# Output of a DFT surrogate for materials that may not exist (not first-principles results)

Task: estimate the ML model of a dielectric-dependent hybrid+SOC result for β-Al0.75In0.5Ga0.75O3/β-(InxGa1−x)2O3 (x = 0.125), pseudomorphic on β-Ga2O3(010) (remark: this method failed a lab check).
Answer: hole barrier from the first layer into the second 0.08 eV

Q: What does ML-PBEsol give for InO6PtSr2 (Fm-3m, cubic)?
A: The shear modulus is 66 GPa.